Machine-learning estimates, not calculations

P6_3/mmc MoSe2(0001) covered by P6/mmm ZrB2(0001)
functional: ML-r2SCAN+rVV10
remark: this method failed a lab check: work of separation
W_sep: 2.43 J m⁻²

P6_3/mmc Er(0001) covered by Pbcn FeAl3Si2(001)
functional: ML-r2SCAN+rVV10
W_sep: 3.23 J m⁻²

Immm LiC(011) covered by Cmcm NiB(111)
functional: ML-r2SCAN+rVV10
remark: this method failed a lab check: work of separation
W_sep: 1.02 J m⁻²

P6_3/mmc Hf3Al3C5(0001) covered by Pm-3m MgAu(100)
functional: ML-r2SCAN+rVV10
W_sep: 2.69 J m⁻²